According to ML-r2SCAN, a neutral sulfur-site vacancy in tetragonal InSbS4 in I-4, #82 (at the S-rich extreme) has an energy of formation of 0.79 eV. At the ML-r2SCAN level, a neutral niobium-site vacancy in monoclinic PtNb2O6 in P2_1/c, #14 (at the Nb-rich extreme) shows an energy of formation of 8.86 eV. According to ML-r2SCAN, a neutral antimony-site vacancy in triclinic AgZn19Ge20Sb40 in P1, #1 (at the Sb-rich extreme) has an energy of formation of 1.00 eV. According to ML-r2SCAN, a neutral iron-site vacancy in rhombohedral Fe3Ga13 in R3c, #161 (at the Fe-rich extreme) has an energy of formation of 0.62 eV. According to ML-r2SCAN, a neutral barium-site vacancy in hexagonal BaCo2Al9 in P6_3/mmc, #194 (at the Ba-rich extreme) has an energy of formation of 2.73 eV. At the ML-r2SCAN level, a neutral nitrogen-site vacancy in tetragonal EuRh2B2N in I4/mmm, #139 (at the N-rich extreme) shows an energy of formation of 2.52 eV. According to ML-r2SCAN, a neutral Se vacancy in SeO2 in I4/m (Se-rich) has an energy of formation of 3.80 eV. According to ML-r2SCAN+rVV10, a neutral copper-site vacancy in monoclinic CuIn3Sb2Te2 in Cm, #8 (at the Cu-rich extreme) has an energy of formation of 0.18 eV. At the ML-r2SCAN+rVV10 level, a neutral Se vacancy in HfSe2 in P-3m1 (Se-rich) shows an energy of formation of 3.85 eV. At the ML-r2SCAN level, a neutral palladium-site vacancy in triclinic HfNpGa4SnPd2 in P-1, #2 (at the Pd-rich extreme) shows an energy of formation of 1.90 eV. According to ML-r2SCAN, a neutral S vacancy in AgAlS2 in I-42d (S-rich) has an energy of formation of 3.18 eV. At the ML-r2SCAN level, a neutral rhodium-site vacancy in tetragonal VRhPt2 in P4/mmm, #123 (at the Rh-rich extreme) shows an energy of formation of 1.69 eV. According to ML-r2SCAN, a neutral gallium-site vacancy in orthorhombic AuPd2Ga5 in Immm, #71 (at the Ga-rich extreme) has an energy of formation of 0.35 eV. According to ML-r2SCAN, a neutral zinc-site vacancy in cubic S6Zn2B in Fm-3m, #225 (at the Zn-rich extreme) has an energy of formation of 2.11 eV. At the ML-r2SCAN level, a neutral oxygen-site vacancy in monoclinic Y7ScO12 in C2/c, #15 (at the O-rich extreme) shows an energy of formation of 6.93 eV. At the ML-r2SCAN level, a neutral oxygen-site vacancy in triclinic Li2CaDy3Ru2O12 in P1, #1 (at the O-rich extreme) shows an energy of formation of 1.62 eV. According to ML-r2SCAN, a neutral molybdenum-site vacancy in monoclinic TiNb10ZnMo10 in C2, #5 (at the Mo-rich extreme) has an energy of formation of 2.98 eV. According to ML-HSE06+D3, a neutral sulfur-site vacancy in rhombohedral SrSnS2 in R-3m, #166 (at the S-rich extreme) has an energy of formation of 3.42 eV. According to ML-r2SCAN, a neutral Ba vacancy in Ba5Nb5Sb in P-6m2 (Ba-rich) has an energy of formation of 1.14 eV. At the ML-r2SCAN level, a neutral aluminum-site vacancy in hexagonal Zr2GeAl in P6_3/mmc, #194 (at the Al-rich extreme) shows an energy of formation of 2.33 eV. According to ML-r2SCAN, a neutral magnesium-site vacancy in monoclinic Ba2Mg2As3 in C2/m, #12 (at the Mg-rich extreme) has an energy of formation of 2.65 eV. According to ML-r2SCAN+U, a neutral O vacancy in La2Nb6CrGeO15 in P-1 (O-rich) has an energy of formation of 5.20 eV. According to ML-r2SCAN, a neutral oxygen-site vacancy in hexagonal LiLa2PtO6 in P6_3/m, #176 (at the O-rich extreme) has an energy of formation of 1.56 eV. According to ML-r2SCAN, a neutral hydrogen-site vacancy in tetragonal MgGa2SnH4 in I-42m, #121 (at the H-rich extreme) has an energy of formation of 0.58 eV.